These calculated values have been blurred a little, so none is exact

monoclinic HfO2, S replacing an O atom; approximate HSE06 (remark: the host may rearrange around S_O(+6); S_O(+6) may not be converged); +6/+4 thermodynamic level below the CBM: 4.47 eV